# Learned estimates of DFT results

| Compound | Space group | System | Method | Remark | Result |
|---|---|---|---|---|---|
| c-BN (110) with a TaIr₃ overlayer | - | - | ML-r2SCAN with HSE06 band edges | this method failed a lab check | Schottky barrier to the conduction band 3.18 eV |
| Y5Ge3 on 6H-SiC(0001) | - | - | ML-r2SCAN with HSE06 band edges | this method failed a lab check | Schottky barrier to the conduction band 0.83 eV |
| Li6Ti2O7 | C2/c | - | ML-r2SCAN0 | - | E_form -2.72 eV atom⁻¹ |
| Pb-doped Ir at 600 K | - | - | ML-r²SCAN | - | grain-boundary segregation free energy ΔG_seg -1.31 eV |
| Cu₃Au (111) coating on Ca-terminated CaTiO₃ (010) | - | - | ML-r2SCAN+rVV10 with HSE06 band edges | - | Schottky barrier to the conduction band 1.29 eV |
| Ca6As3P | P21/c | - | ML-r2SCAN+rVV10 | - | incompressibility 42.7 GPa |
| I4/mmm Sr₄As₂O (101)/P31c Ge₃N₄ (10-10) heterostructure | - | - | ML-r2SCAN+rVV10 with HSE06 band edges | - | valence band offset of Sr₄As₂O with respect to Ge₃N₄ 1.55 eV |
| Al0.25Ga0.75As0.0625Sb0.9375/In0.6875Ga0.3125As0.375Sb0.625 on InP0.625Sb0.375(001) | - | - | ML-HSE06 + SOC | this method failed a lab check | valence band offset of Al₀.₂₅Ga₀.₇₅As₀.₀₆₂₅Sb₀.₉₃₇₅ with respect to In₀.₆₈₇₅Ga₀.₃₁₂₅As₀.₃₇₅Sb₀.₆₂₅ -0.04 eV |
| In0.0625Al0.3125Ga0.625Sb/InP on InP(110) | - | - | ML-HSE06 + SOC | this method failed a lab check | valence band offset of In₀.₀₆₂₅Al₀.₃₁₂₅Ga₀.₆₂₅Sb with respect to InP 1.25 eV |
| amorphous Hf48Te47Se5 | - | - | ML-r2SCAN+rVV10 | a learned potential made the glass | mass per unit volume 9.43 g/cc |
| a-Al₂O₃–MgBa interface | - | - | ML-r²SCAN | a learned potential made the glass; this method failed a lab check | effective workfunction Φ_eff 3.26 eV |
| amorphous Hf64Ta23La13 oxide | - | - | ML-r2SCAN with HSE06's shift | a learned potential made the glass; this method failed a lab check | estimated Tauc gap 5.06 eV |
| 1L InSe on a ZrSiTe electrode | - | - | ML-r2SCAN+rVV10 | - | W_ad (unrelaxed) 0.26 J m-2 |
| PdPtAgSb | Pmma | - | ML-GGA-PBEsol | - | electron-phonon resistivity at 300 K 17.1 μΩ cm |
| ordered Na₁.₂Li₀.₈WO₄(010) surface | Cmcm | from the bulk band edges | ML-HSE | - | valence band maximum below the vacuum level 7.58 eV |
| amorphous Ta62Si38 oxynitride with 8% N | - | - | ML-HSE | a learned potential made the glass | estimated band gap including tail states 4.13 eV |
| Mg3 S2 Se1 | Immm | Li_Mg | ML-r2SCAN with HSE06 band edges | further charges may be stable | (0/−) thermodynamic transition level above the valence band edge 0.28 eV |
| Ag1 As2 Mg3 O12 Pd1 V1(110) surface | C2/c | - | ML-r2SCAN+rVV10 | - | valence band maximum below the vacuum level 5.51 eV |
| Ag2 Hf1 Se4 Zn1 | I-4 | Se_Hf | ML-HSE | further charges may be stable | (0/−) thermodynamic transition level above the valence band edge 1.38 eV |
| Ga2 O12 Se4 Sr1 | P-43m | - | ML-r²SCAN | - | average electron effective mass 1.76 m_e |
| amorphous Sb₃₇S₃₁In₂₇La₅ | - | - | ML-r²SCAN | a learned potential made the glass | static dielectric constant 33.2 |
| Be2 Ca1 P2 | C2/m | - | ML-r²SCAN | - | r2SCAN-calculated ε_inf 8.7 |
| MgS0.4375Se0.5625/Cd0.125Mg0.875Se on InAs(001) | - | - | ML-HSE06 + SOC | this method failed a lab check | conduction band offset of Cd₀.₁₂₅Mg₀.₈₇₅Se with respect to MgS₀.₄₃₇₅Se₀.₅₆₂₅ -0.26 eV |
| 4H-SiC channel with an a-Mg₀.₅Si₀.₅O₁.₂₇Ga₀.₃₂ dielectric | - | - | ML-r2SCAN with hybrid band edges | a learned potential made the glass; this method failed a lab check | conduction band offset of Mg₀.₅Si₀.₅O₁.₂₇Ga₀.₃₂ with respect to 4H-SiC 0.70 eV |